Rough figures, taken from calculations and perturbed at random

crystal & space group & system & functional & result \\
\hline
diamond cubic Si & Fd-3m & C atom at an interstitial site beside a C_Si substitution & approximate HSE06 & transition level for 0/-1 relative to the VBM 0.41 eV \\
HfO2 & Pca21 & single N atom replacing O with Sc on the Hf sublattice as its nearest neighbour & approximate HSE06 & position of the +1/0 level above the VBM 2.47 eV \\
Hf0.5Zr0.5O2 in hafnia's polar orthorhombic form, with Hf and Zr in alternate (001) planes & - & Al substituting for Hf in the first coordination shell of a single F atom replacing O & approximate HSE06 & location of ε(-1/-2) above the valence band edge 5.41 eV \\
diamond & - & O-on-C substitution in the first coordination shell of one Ge atom in place of a host C atom & approximate HSE06 & +1/0 thermodynamic level (from VBM) 2.78 eV \\